La3Th3PaO13 [R-3] was studied in ML-DFT-r2SCAN (remark: without LO-TO splitting), where its ω_max(Γ) equals 623 cm⁻¹.
HgDyGdNa2F10 [P21, #4] was studied in ML-DFT-r2SCAN (remark: without LO-TO splitting), where its ω_max(Γ) equals 486 cm⁻¹.
Mg6ScGa(BO3)6 [R-3] was studied in ML-r²SCANh (remark: without LO-TO splitting), where its ω_max(Γ) equals 1355 cm⁻¹.
calcium pyrovanadate [C2/m, #12] was studied in ML-DFT-r2SCAN (remark: without LO-TO splitting), where its ω_max(Γ) equals 949 cm⁻¹.
Within ML-r²SCANh, Nb6HgO16 [Amm2, #38] (remark: without LO-TO splitting) is found to have an ω_max(Γ) of 934 cm⁻¹.
Within ML-DFT-r2SCAN, RuZr7Sr8O24 [P-1, #2] (remark: without LO-TO splitting) is found to have an ω_max(Γ) of 801 cm⁻¹.
Within ML-r²SCAN+rVV10, Ag2HgSiS4 [I-42m] (remark: without LO-TO splitting) is found to have an ω_max(Γ) of 511 cm⁻¹.
ordered Mg0.4Cd0.2Zn0.4S [Cmc21, #36] was studied in ML-DFT-r2SCAN (remark: without LO-TO splitting), where its ω_max(Γ) equals 372 cm⁻¹.
CrTlRb2F6 [Fm-3m, #225] was studied in ML-r²SCAN+U (remark: without LO-TO splitting), where its ω_max(Γ) equals 560 cm⁻¹.
RhScO3 [Ibca, #73] was studied in ML-r²SCAN+rVV10 (remark: without LO-TO splitting), where its ω_max(Γ) equals 652 cm⁻¹.
C12H9Cl4NO [P-1, #2] was studied in ML-DFT-HSE06 (remark: without LO-TO splitting), where its ω_max(Γ) equals 3181 cm⁻¹.
ScNaS2 [R-3m, #166] was studied in ML-HSEsol (remark: without LO-TO splitting), where its ω_max(Γ) equals 341 cm⁻¹.
Within ML-DFT-r2SCAN, SrAl2Mo2O10 [P21/c] (remark: without LO-TO splitting) is found to have an ω_max(Γ) of 1005 cm⁻¹.
Within ML-DFT-r2SCAN, melilite-type BeCa2Si2O7 (remark: without LO-TO splitting) is found to have an ω_max(Γ) of 1075 cm⁻¹.
Within ML-r²SCAN+U, Nb2Ni4O9 [P-3c1, #165] (remark: without LO-TO splitting) is found to have an ω_max(Γ) of 774 cm⁻¹.
K2HgSnSe4 [I-42m] was studied in ML-DFT-r2SCAN (remark: without LO-TO splitting), where its ω_max(Γ) equals 240 cm⁻¹.
InSc2Sb3Se9 [P21/m, #11] was studied in ML-r²SCAN+rVV10 (remark: without LO-TO splitting), where its ω_max(Γ) equals 269 cm⁻¹.
Nd4O3Br6 [C2/c] was studied in ML-r²SCAN+rVV10 (remark: without LO-TO splitting), where its ω_max(Γ) equals 530 cm⁻¹.
Within ML-DFT-r2SCAN, lanthanum fluoride molybdate [C2/m, #12] (remark: without LO-TO splitting) is found to have an ω_max(Γ) of 963 cm⁻¹.
K4Rb4PbO6 [R-3] was studied in ML-DFT-r2SCAN (remark: without LO-TO splitting), where its ω_max(Γ) equals 456 cm⁻¹.
ScSrAsTe [P3121, #152] was studied in ML-r²SCAN+rVV10 (remark: without LO-TO splitting), where its ω_max(Γ) equals 256 cm⁻¹.
strontium dihydride [Pnma, #62] was studied in ML-DFT-r2SCAN (remark: without LO-TO splitting), where its ω_max(Γ) equals 1113 cm⁻¹.
YSbO4 [P4/ncc] was studied in ML-DFT-r2SCAN (remark: without LO-TO splitting), where its ω_max(Γ) equals 781 cm⁻¹.
BiCu2O6P [Pnma, #62] was studied in ML-DFT-r2SCAN (remark: without LO-TO splitting), where its ω_max(Γ) equals 1091 cm⁻¹.